Estimates for ideal, clean interfaces

| formula | functional | remark | work of separation [J m⁻²] |
|---|---|---|---|
| R-3m PtCoO2(0001) on Fm-3m SrCl2(111) | surrogate r2SCAN+rVV10 | this method failed a lab check: work of separation | 1.41 |
| Mg₂PN₃(100) (Cmc2₁)/MgF₂(101) (P4₂/mnm) junction | surrogate r2SCAN+rVV10 | - | 1.64 |
| TaNi₃(010) (Pmmn)/Ni₃P(110) (I-4) junction | surrogate r2SCAN+rVV10 | - | 4.34 |
| Be(0001)/litharge-structured SnO(001) | surrogate r2SCAN+rVV10 | this method failed a lab check: a work of adhesion's change between two substrates | 0.53 |
| Sb(01-15) (R-3m)/Sn(101) (I4₁/amd) junction | surrogate r2SCAN+rVV10 | - | 0.79 |
| InI(010) (Cmcm)/Rb₂P₃(001) (Fmmm) junction | surrogate r2SCAN+rVV10 | - | 0.34 |
| NbRh₃(111) (Pm-3m)/TiO₂(101) (P4₂/mnm) junction | surrogate r2SCAN+rVV10 | this method failed a lab check: work of separation | 2.23 |
| R-3m HgIn(01-12) on Fm-3m Cs2TeBr6(111) | surrogate r2SCAN+rVV10 | this method failed a lab check: work of separation | 0.28 |
| BiOCl(001) (P4/nmm)/LaAlO₃(110) (Pm-3m) junction | surrogate r2SCAN+rVV10 | - | 0.37 |
| Mo(110) (Im-3m)/Sr₃BiN(110) (Pm-3m) junction | surrogate r2SCAN+rVV10 | this method failed a lab check: work of separation | 1.03 |
| Au₂O₃(110) (Fdd2)/HgCdTe₂(100) (P-4m2) [zincblende (110)] junction | surrogate r2SCAN+rVV10 | - | 1.69 |
| MoC(10-10) (P-6m2)/CuBSe₂(110) (I-42d) junction | surrogate r2SCAN+rVV10 | this method failed a lab check: work of separation | 1.49 |
| I4/mmm In(101) on P63/mmc CaIn2P2(0001) | surrogate r2SCAN+rVV10 | this method failed a lab check: work of separation | 1.43 |
| Pnma Sr2Sn(001) on I-42d MgSiAs2(110) | surrogate r2SCAN+rVV10 | - | 1.11 |
| IrGe(001) (Pnma)/Ni₂Ge(100) (Pnma) junction | surrogate r2SCAN+rVV10 | - | 2.7 |
| TiSi₂(021) (Cmcm)/Pt₂Si₃(0001) (P6₃/mmc) junction | surrogate r2SCAN+rVV10 | - | 2.63 |
| ThIr₅(0001) (P6/mmm)/Co₂FeAl(111) (Fm-3m) junction | surrogate r2SCAN+rVV10 | - | 4.82 |
| PrCd(100) (Pm-3m)/NbGe₂(10-11) (P6₂22) junction | surrogate r2SCAN+rVV10 | - | 2.88 |
| Nb(110) (Im-3m)/Ba₃As₂O₈(01-12) (R-3m) junction | surrogate r2SCAN+rVV10 | this method failed a lab check: work of separation | 1.09 |
| Ca₂Si(011) (Pnma)/ZrO₂(110) (Pca2₁) junction | surrogate r2SCAN+rVV10 | - | 1.85 |
| P63/mmc Li3P(0001) on R-3 SbI3(0001) | surrogate r2SCAN+rVV10 | - | 0.46 |
| AlB₂(0001) (P6/mmm)/Th(100) (Fm-3m) junction | surrogate r2SCAN+rVV10 | - | 3.8 |
| Ti₅Si₄(001) (P4₁2₁2)/Li₂AgSb(110) (F-43m) junction | surrogate r2SCAN+rVV10 | this method failed a lab check: work of separation | 1.78 |
| P63/mmc Be(10-11) on P4/mmm K2PtCl4(100) | surrogate r2SCAN+rVV10 | this method failed a lab check: work of separation | 0.22 |